Q: What does ML-r2SCAN meta-GGA give for Rb₂SiO₃ (rubidium metasilicate) (space group Cc) (at T = 300 K)?
A: The polycrystalline lattice thermal conductivity (100 nm grain size) is 0.84 W m⁻¹ K⁻¹.

Task: estimate the ML-r2SCAN meta-GGA result for SrNi₃Sb₂ (space group C2/m).
Answer: transverse contraction ratio 0.326

Task: estimate the ML-r2SCAN meta-GGA result for Sr₂Be₄V₆O₂₁ (space group Cm).
Answer: maximum longitudinal piezoelectric voltage coefficient 70 mV m/N

Q: What does ML-r2SCAN meta-GGA give for Lu₂Hf₂O₇ (lutetium hafnate) (space group Fd3̄m)?
A: The m* (hole polaron) is 3.68 m_0.

Task: estimate the ML-r2SCAN meta-GGA result for MgAgSn (space group P2/m).
Answer: cohesive energy 2.67 eV atom⁻¹

Task: estimate the ML-r2SCAN and r2SCAN+rVV10 result for Ir₂SnS₆ (space group C2/m).
Answer: birefringence 0.777

Task: estimate the ML-r2SCAN meta-GGA result for Ca₂Mg₃AsAl₄ (space group P4̄m2).
Answer: unscreened free-electron (Drude) plasma energy 4.10 eV

Task: estimate the ML-r2SCAN meta-GGA result for MnCo2RhAl4 (space group R-3m).
Answer: maximum magnetic moment on an individual atom 3.24 μ_B